All values below are estimates from a machine-learned model of what the named method would give, not calculations or measurements. Some random noise has been added.

In the case of Pt at an interstitial site in the interfacial region of a-Dy₂O₃/SiGe(100) (remark: an idealized interface; a learned potential made the glass), the interfacial dopant segregation energy from estimated r²SCAN is about -1.54 eV.
The estimated r2SCAN+rVV10 data give the relaxed separation work for K(110) on WSi₂(001) with 4.1 Si atoms per square nanometre trapped beneath the film (remark: this method has passed no lab check, and failed one on pairs that react) as 1.38 J m-2.
As for one Au atom in an interstitial position located at the Si(100)/ScNi boundary (remark: an idealized interface), the interfacial segregation energy (energy at the preferred interface site, taking the semiconductor interior as zero) with estimated r²SCAN comes out at -3.3 eV.
With exchange and correlation described by estimated HSE, the binding energy of the complex (neutral defects, positive if bound) for Mo at an interstitial site next to a Se substitutional (Mo_i–Se_Si) in silicon (Si) is about 0.41 eV.
Within estimated r²SCAN, the impurity-modified work of separation for an interface holding F at a dose of 2.8e14 cm^-2 between Au(001) and Pd₂Si(112̄1) (remark: not checked against measurements) comes to about 1.2 J m-2.
Here the dopant segregation energy (best interface site relative to the semiconductor interior, negative if the interface is preferred) for Te on the Ge sublattice at the boundary between Ge(100) and a film of Y₃Si₅ (AlB2 type with ordered vacancies) (remark: an idealized interface) is given by estimated r²SCAN as about -4.21 eV.
